ML estimates (not calculations):

Crystal & Symmetry & Case & Method & Work function [eV] \\
\hline
FeZnBi & Pnma & (100) facet & ML-DFT-PBEsol & 4.2 \\
Yb2CdGe2 & P4/mbm & (100) surface & ML-DFT-r2SCAN & 3.9 \\
Pt$_{2}$PbSn & Pmmn & (001) facet & ML-DFT-PBEsol & 4.2 \\
ordered Zr$_{0.75}$Ti$_{0.25}$H & Pm$\bar{3}$m & (110) facet & ML-DFT-r2SCAN & 3.4 \\
Ga$_{4}$Se & I$\bar{4}$2d & (100) facet & ML-DFT-r2SCAN & 4.4 \\
ordered ScAl$_{0.25}$In$_{0.75}$V & Ibam & (110) facet & ML-DFT-r2SCAN & 3.9 \\
CaZr$_{2}$Cu$_{9}$ & R$\bar{3}$m & (10$\bar{1}$1) facet & ML-DFT-r2SCAN & 3.4 \\
SrCd$_{4}$Sn$_{2}$ & Cmmm & (111) facet & ML-DFT-r2SCAN & 3.9 \\